Q: What does ML-DFT-r2SCAN give for the (110) surface of KBaInMoO₆ [F4̄3m, no. 216]?
A: The ionization potential is 6.04 eV.

Task: estimate the ML-r2SCAN+rVV10 result for the (100) surface of Sb₂TeS₄ [I4/m, no. 87].
Answer: ionization potential 5.69 eV